Surrogate-model predictions

Q: What does estimated r²SCAN+rVV10 give for the Ta₂Ni (110)/MoSi₂ (001) interface?
A: The ideal work of separation is 4.65 J/m^2.

Task: estimate the estimated r²SCAN+rVV10 result for Cmcm ZrSi2(001) on P21/m HfS3(001) (remark: this method failed a lab check: work of separation).
Answer: ideal work of separation 0.76 J/m^2

Task: estimate the estimated r²SCAN+rVV10 result for the NbRh₃ (110)/Ru₇B₃ (11-20) interface.
Answer: ideal work of separation 5.08 J/m^2

Q: What does estimated r²SCAN+rVV10 give for a CuAu (101)/TiO2-terminated BaTiO₃ (001) stack (remark: this method failed a lab check: a work of adhesion's change between two substrates)?
A: The ideal work of separation is 1.19 J/m^2.

Q: What does estimated r²SCAN+rVV10 give for P6/mmm FeSn(10-10) on Fm-3m Na2S(111) (remark: this method failed a lab check: work of separation)?
A: The ideal work of separation is 0.4 J/m^2.

Task: estimate the estimated r²SCAN+rVV10 result for the NbAs (001)/NiCl₂ (0001) interface (remark: this method failed a lab check: work of separation).
Answer: ideal work of separation 0.77 J/m^2

Q: What does estimated r²SCAN+rVV10 give for a K (110)/N-terminated tungsten carbide-structured TaN (0001) stack (remark: this method has passed no lab check, and failed one on pairs that react)?
A: The ideal work of separation is 2.01 J/m^2.

Q: What does estimated r²SCAN+rVV10 give for the YPd₃ (110)/TiAl (001) interface?
A: The ideal work of separation is 4.58 J/m^2.

Q: What does estimated r²SCAN+rVV10 give for the Ba₂NF (0001)/RbDyS₂ (0001) interface?
A: The ideal work of separation is 0.32 J/m^2.

Q: What does estimated r²SCAN+rVV10 give for the ScSi (111)/NiSi (001) interface?
A: The ideal work of separation is 2.83 J/m^2.

Task: estimate the estimated r²SCAN+rVV10 result for the Tl (10-10)/ilmenite-type CaSnO₃ (01-12) interface (remark: this method failed a lab check: work of separation).
Answer: ideal work of separation 0.63 J/m^2

Q: What does estimated r²SCAN+rVV10 give for Pnnm CrB4(101) on Fd-3m Ge(100) (remark: this method failed a lab check: work of separation)?
A: The ideal work of separation is 2.04 J/m^2.

Q: What does estimated r²SCAN+rVV10 give for the TiB₂ (10-12)/LaCd (100) interface?
A: The ideal work of separation is 2.99 J/m^2.

Q: What does estimated r²SCAN+rVV10 give for the Ru₇B₃ (0001)/Ho (0001) interface?
A: The ideal work of separation is 4.77 J/m^2.

Q: What does estimated r²SCAN+rVV10 give for the NbP (001)/Si (111) interface (remark: this method failed a lab check: work of separation)?
A: The ideal work of separation is 3.77 J/m^2.

Q: What does estimated r²SCAN+rVV10 give for the Be (10-10)/Pt (100) interface?
A: The ideal work of separation is 5.41 J/m^2.

Q: What does estimated r²SCAN+rVV10 give for the PtGe (011)/NiSi₂ (110) interface?
A: The ideal work of separation is 1.66 J/m^2.

Task: estimate the estimated r²SCAN+rVV10 result for W(110) on RuO2(100) (rutile structure) (remark: this method has passed no lab check, and failed one on pairs that react).
Answer: ideal work of separation 4.39 J/m^2

Q: What does estimated r²SCAN+rVV10 give for P21212 Pd7Se4(010) on P6/mmm ScB2(11-20)?
A: The ideal work of separation is 4 J/m^2.

Task: estimate the estimated r²SCAN+rVV10 result for the ZrGe₂ (010)/Ba₃GeO (010) interface (remark: this method failed a lab check: work of separation).
Answer: ideal work of separation 1.2 J/m^2

Task: estimate the estimated r²SCAN+rVV10 result for the TaRu (101)/NbPd₃ (101) interface.
Answer: ideal work of separation 4.85 J/m^2

Task: estimate the estimated r²SCAN+rVV10 result for Fm-3m Ar(110) on Pna21 MgSiN2(010).
Answer: ideal work of separation 0.16 J/m^2

Task: estimate the estimated r²SCAN+rVV10 result for the InN (10-10)/TlCl (110) interface.
Answer: ideal work of separation 0.77 J/m^2

Task: estimate the estimated r²SCAN+rVV10 result for the ZrRh₃ (111)/4H SiC (11-20) interface (remark: this method failed a lab check: work of separation).
Answer: ideal work of separation 4.28 J/m^2